Rough figures, taken from calculations and perturbed at random

crystal  symmetry  case  method  remark  result
wurtzite GaN  P63mc  Ca on Ga's site next to a vacancy of Ga  approximate DFT-HSE06  the host may rearrange around Ca_Ga–v_Ga(0); Ca_Ga–v_Ga can rearrange into a lower defect  binding energy (positive if they attract) (Ca_Ga(-1) + v_Ga(+1) → Ca_Ga–v_Ga(0)) 2.21 eV
wurtzite zinc monoxide  P6_3mc  pair made of a Ga atom occupying a Zn lattice site and a Cl atom occupying an O lattice site  approximate DFT-HSE06  -  binding energy (positive if they attract) (Fermi level at the valence band's top) -0.83 eV
diamond cubic elemental silicon  Fd-3m  pair made of a Co interstitial and Sn at a substitutional site  approximate DFT-HSE06  -  binding energy (positive if they attract) (Fermi level at mid-gap) 0.25 eV
SiO2  P3221  Au migration by the interstitial mechanism, α-quartz, charge +1  approximate DFT-r2SCAN  -  migration barrier (along [0 0 1]) 0.2 eV
2H-MoS2  P63/mmc  O on S's site next to Ta on Mo's site  approximate DFT-HSE06  -  binding energy (positive if they attract) (Fermi level at the conduction band's bottom) 0.19 eV
ordered Hf0.5Zr0.5O2  Pc  pair made of a N atom occupying an O lattice site and an Al atom occupying a Zr lattice site, alloy in an ordered configuration  approximate DFT-HSE06  -  transition level above valence band (-1/-2) 2.76 eV
alpha-aluminium oxide  -  pair made of a Hf atom occupying an Al lattice site and a Ca atom occupying an Al lattice site  approximate DFT-HSE06  -  binding energy (positive if they attract) (Ca_Al(0) + Hf_Al(+1) → Ca_Al–Hf_Al(+1)) 0.26 eV
m-hafnium dioxide  -  pair made of a Sr atom occupying a Hf lattice site and a Ca atom occupying a Hf lattice site  approximate DFT-HSE06  the host may rearrange around Ca_Hf–Sr_Hf(0); the host may rearrange around Ca_Hf(0); the host may rearrange around Sr_Hf(0)  binding energy (positive if they attract) (Ca_Hf(0) + Sr_Hf(0) → Ca_Hf–Sr_Hf(0)) 0.53 eV
4H-carborundum  -  pair made of a Sc atom occupying a Si lattice site and a Cl atom occupying a C lattice site  approximate DFT-HSE06  -  binding energy (positive if they attract) (Cl_C(-1) + Sc_Si(-1) → Cl_C–Sc_Si(-2)) 0.67 eV
monoclinic zirconium oxide  P2_1/c  pair made of a Ti atom occupying a Zr lattice site and a Sc atom occupying a Zr lattice site  approximate DFT-HSE06  the host may rearrange around Sc_Zr–Ti_Zr(+1)  transition level above valence band (+1/0) 0.44 eV
beta-gallia  -  pair made of an In atom occupying a Ga lattice site and a C atom occupying an O lattice site  approximate DFT-HSE06  -  binding energy (positive if they attract) (Fermi level at the conduction band's bottom) -0.25 eV
beta-Si3N4  P63/m  N vacancy  approximate DFT-HSE06  -  transition level above valence band (+1/0) 2.91 eV